Estimates for ideal, clean interfaces

{"formula": "Pnma Co2Si(001) on F-43m BN(100)", "xc": "ML-estimated r²SCAN+rVV10", "remark": "this method failed a lab check: work of separation", "W_sep [J m⁻²]": 3.99}
{"formula": "P63/mmc Er(0001)/P63/mmc Mo2GaC(10-12) interface", "xc": "ML-estimated r²SCAN+rVV10", "W_sep [J m⁻²]": 3.71}
{"formula": "Pm-3m BaMoO3(100)/I4/mmm Pt2Si(100) interface", "xc": "ML-estimated r²SCAN+rVV10", "W_sep [J m⁻²]": 1.77}
{"formula": "Pm-3m Ni3Si(110)/P63/mmc Re(10-11) interface", "xc": "ML-estimated r²SCAN+rVV10", "W_sep [J m⁻²]": 5.49}
{"formula": "R-3m Al4C3(0001)/P21/c Ag2SiS3(10-1) interface", "xc": "ML-estimated r²SCAN+rVV10", "W_sep [J m⁻²]": 0.54}
{"formula": "Pm-3m NdZn(110) on Pm-3m FeNi3(110)", "xc": "ML-estimated r²SCAN+rVV10", "W_sep [J m⁻²]": 3.66}
{"formula": "I4/mcm Mo2B(001)/Pm-3m ThTe(110) interface", "xc": "ML-estimated r²SCAN+rVV10", "W_sep [J m⁻²]": 2.93}
{"formula": "Al3Sc(111) coating on rhenium trioxide-structured ReO3(110)", "xc": "ML-estimated r²SCAN+rVV10", "remark": "this method has passed no lab check, and failed one on pairs that react", "W_sep [J m⁻²]": 2.01}
{"formula": "I4/mcm Cr5B3(101)/Fd-3m YPt2(100) interface", "xc": "ML-estimated r²SCAN+rVV10", "W_sep [J m⁻²]": 3.99}
{"formula": "Pa-3 PdSb2(100) on Pnnm PtGe2(101)", "xc": "ML-estimated r²SCAN+rVV10", "W_sep [J m⁻²]": 1.71}
{"formula": "Fm-3m Li2Se(111)/Pnma Sn2S3(101) interface", "xc": "ML-estimated r²SCAN+rVV10", "W_sep [J m⁻²]": 0.21}
{"formula": "Pm-3m VIr3(110)/Im-3m Na(100) interface", "xc": "ML-estimated r²SCAN+rVV10", "W_sep [J m⁻²]": 2}
{"formula": "Pna21 LiB3O5(100) on Pnma Sr3SiO(100)", "xc": "ML-estimated r²SCAN+rVV10", "W_sep [J m⁻²]": 1.15}
{"formula": "Cmc21 BaZnF4(010)/Fddd Sc2S3(001) interface", "xc": "ML-estimated r²SCAN+rVV10", "W_sep [J m⁻²]": 0.83}
{"formula": "Fm-3m CsF(110)/Pbam PbZrO3(100) interface", "xc": "ML-estimated r²SCAN+rVV10", "W_sep [J m⁻²]": 0.92}
{"formula": "C2/c Cu6Sn5(100)/Pm-3m LiTl(100) interface", "xc": "ML-estimated r²SCAN+rVV10", "W_sep [J m⁻²]": 1.51}
{"formula": "I4/mcm W5Si3(110)/Pm-3n W(110) interface", "xc": "ML-estimated r²SCAN+rVV10", "W_sep [J m⁻²]": 5.57}
{"formula": "CoAl(110) coating on TiAl-terminated antiperovskite-structured Ti3AlC(111)", "xc": "ML-estimated r²SCAN+rVV10", "remark": "this method has passed no lab check, and failed one on pairs that react", "W_sep [J m⁻²]": 4.22}
{"formula": "P63/mmc NiSb(10-11)/P4/mmm NbIr(100) interface", "xc": "ML-estimated r²SCAN+rVV10", "W_sep [J m⁻²]": 3.52}
{"formula": "Fm-3m HoN(100)/P-3m1 MgBr2(0001) interface", "xc": "ML-estimated r²SCAN+rVV10", "W_sep [J m⁻²]": 0.27}
{"formula": "P6/mmm YCu5(0001)/I4/mmm Ba2ZnN2(001) interface", "xc": "ML-estimated r²SCAN+rVV10", "remark": "this method failed a lab check: work of separation", "W_sep [J m⁻²]": 1.47}
{"formula": "P6/mmm ZrB2(11-20)/R3m MoS2(0001) interface", "xc": "ML-estimated r²SCAN+rVV10", "remark": "this method failed a lab check: work of separation", "W_sep [J m⁻²]": 0.84}
{"formula": "Pm-3m VTc(110) on P4/mmm FePd(101)", "xc": "ML-estimated r²SCAN+rVV10", "W_sep [J m⁻²]": 4.12}
{"formula": "P-421c Pd4Se(110) on Pnma LaGaO3(100)", "xc": "ML-estimated r²SCAN+rVV10", "remark": "this method failed a lab check: work of separation", "W_sep [J m⁻²]": 1.61}
{"formula": "Pm-3m YAg(100)/Pnnm Ti2Se(100) interface", "xc": "ML-estimated r²SCAN+rVV10", "W_sep [J m⁻²]": 2.78}
{"formula": "I4/mmm MoSi2(001)/P63/mmc MoS2(0001) interface", "xc": "ML-estimated r²SCAN+rVV10", "remark": "this method failed a lab check: work of separation", "W_sep [J m⁻²]": 0.5}
{"formula": "F-43m NiMnSb(100) on C2/m Gd3BiO3(100)", "xc": "ML-estimated r²SCAN+rVV10", "remark": "this method failed a lab check: work of separation", "W_sep [J m⁻²]": 1.77}
{"formula": "P63/mmc PtSb(10-10) on P-3m1 SnS2(0001)", "xc": "ML-estimated r²SCAN+rVV10", "remark": "this method failed a lab check: work of separation", "W_sep [J m⁻²]": 0.27}
{"formula": "Pm-3m ScAl3(100)/Fm-3m KCl(100) interface", "xc": "ML-estimated r²SCAN+rVV10", "remark": "this method failed a lab check: work of separation", "W_sep [J m⁻²]": 0.24}
{"formula": "R-3m NaLuS2(0001)/P-3m1 SnSe2(0001) interface", "xc": "ML-estimated r²SCAN+rVV10", "W_sep [J m⁻²]": 0.39}
{"formula": "R-3m PtCoO2(0001)/Cmcm TaB(010) interface", "xc": "ML-estimated r²SCAN+rVV10", "W_sep [J m⁻²]": 6.95}
{"formula": "P-3m1 BaMg2As2(0001) on F-43m CdTe(111)A", "xc": "ML-estimated r²SCAN+rVV10", "W_sep [J m⁻²]": 0.82}